Compound  Space group  Theory  Remark  Estimated band gap [eV]
copper(II) sulphide  Fm3̄m, no. 225  ML-HSE06  -  0.00
K6Ba3Mn2Si3Te14  C2/c  ML-HSE06  -  2.07
La₂SiO₄Te  Pbcm, no. 57  ML-HSE06  -  3.15
Li₂NaMnO₄  Fddd, no. 70  ML-HSE06  -  3.62
Tl₃In₅Se₈  C2/m, no. 12  ML-DD-r2SCANH with spin-orbit coupling  -  0.74
C₁₀H₁₀BaO₈S₂  C2/c, no. 15  ML-HSE06  -  4.42
Co₃Se₈  R3̄, no. 148  ML-HSE06  -  0.00
Dy₂Zn₃Te₂Se₄  C2/c, no. 15  ML-DD-RSH-CAM with spin-orbit coupling  4f levels left out  2.29
Na2Ba4O5  R-3m  ML-HSE06  -  3.88
Au₂PdBr₅  I4̄m2, no. 119  ML-HSE06  -  0.03
KLiMoCl₆  Cc, no. 9  ML-HSE06  -  1.59
BiGaSbO₆  P312, no. 149  ML-HSE06  -  0.00
BrI  P4/nmm  ML-HSE06 with spin-orbit coupling  -  1.89
Ba3TaOH6  P4/mbm  ML-HSE06  -  0.00
K₂ZnCl₂F₂  I4/mmm, no. 139  ML-GW (G0W0@HSE06)  -  8.14
Y₂NiOs₃  R3̄m, no. 166  ML-HSE06  -  0.00
Ba3Li2Zn3Re2O14  P-4m2  ML-HSE06  -  2.88
In₆Cu₅Sn₅B₄As₂₀  P6₃/mmc, no. 194  ML-HSE06 with spin-orbit coupling  -  0.00
Zn₅Co₁₉O₃₂  R3m, no. 160  ML-HSE06  -  2.79
Rb₃CrBr₆  C2/c, no. 15  ML-HSE06  -  3.21
Y₆ScAsSe₁₂  Cc, no. 9  ML-HSE06  -  2.04
gallium orthoniobate  P1, no. 1  ML-PBE0  -  5.63
Ba₂SrPbSe₄  P2/m, no. 10  ML-HSE06  -  2.70
Tl₃In₃Se₂S₄  C2/m, no. 12  ML-GW (G0W0@r2SCAN)  -  1.22
CsFe₂VBr₈  P2₁/c, no. 14  ML-HSE06  -  2.28
CaCdF₄  I4₁/amd, no. 141  ML-HSE06  -  6.64
K₃Ag(SCN)₄  P2₁/c, no. 14  ML-HSE06  -  4.67
AsTeO₄Br  P2₁, no. 4  ML-HSE06  -  4.01
ordered CdSe₀.₅Te₀.₅  P3m1, no. 156  ML-HSE06+D3  -  1.20
LaAl₃Ni₂  P4/mmm, no. 123  ML-HSE06  -  0.00
Rb₂TlMoCl₆  Fm3̄m, no. 225  ML-HSE06  -  3.54
LaSc₃Se₆  R3̄, no. 148  ML-HSE06  -  2.31